Estimates, from a fitted model

Columns: ML-estimated static dielectric constant; ML-estimated thermal conductivity [W/(cm K)]; ML-estimated volume per atom [Å³]; ML-estimated forbidden gap [eV]
Mg0.7Ni0.3O, 9, 0.163, 9.26, 4.38
Ga2Hg3O6, 11, 0.0294, 13.88, 2.63
Ca2Te3O8, 12, 0.0198, 16.66, 4.00
BaBi2O4, 23, 0.0163, 19.15, 3.00
Ba3O4, 20, 0.0131, 19.54, 3.10
Sr2PdP2O8, 6.6, 0.0293, 14.59, 2.61
P-3m1 Rb3Sm(PO4)2, 9, 0.0128, 16.21, 6.96
AgTa0.55Nb0.45O3, 410, 0.0197, 12.18, 2.81
SrGeSeO6, 9, 0.0490, 12.70, 4.65
CrN6Te6, 18, 0.0250, 21.7, 1.16
Tm2RhS4, 15, 0.0223, 20.9, 1.39
ClO7Sb3, 11, 0.052, 14.19, 3.30
CaSrO2, 14, 0.082, 15.38, 6.12
Tb2GeO5 (C2/c, monoclinic), 12, 0.0324, 14.17, 5.18
GaCoSe3, 12, 0.0350, 21.2, 1.22
V4SnSe8, 16, 0.0156, 20.7, 0.18
C2/m HoBrWO4, 10, 0.0265, 17.45, 3.37
PbZr0.59Ti0.41O3, 250, 0.0154, 13.70, 3.60
Ta3Bi3C2O16, 54, 0.0134, 13.08, 3.46
AgAsC, 8, 0.0485, 19.61, 2.13
Ce3Cs9GeCl22, 6.2, 0.00495, 35.2, 3.39
BeZn3Se4, 9, 0.057, 21.2, 3.20
K0.97Li0.03TaO3, 480, 0.109, 12.72, 3.56
Ti0.2375Si0.0125Zr0.25Hf0.25Sn0.25O2, 26, 0.0277, 11.45, 3.67
Ho2CN2O2, 11, 0.055, 13.83, 4.73
Ba2Tb0.06Ho0.94NbCe0.018O6.036 (Fm-3m, cubic), 41, 0.0279, 15.05, 3.80
GdMn0.96V0.04O3, 19, 0.0270, 11.73, 1.27
GdCrS3, 21, 0.0191, 18.52, 1.08
BAs2H7O10, 5.4, 0.0186, 9.87, 5.61
P2S3, 7.4, 0.0291, 23.1, 3.11
In0.9Ga0.1P, 12, 0.164, 24.8, 1.48
CsMgF3 (cesium magnesium fluoride), 7.2, 0.0228, 16.58, 10.45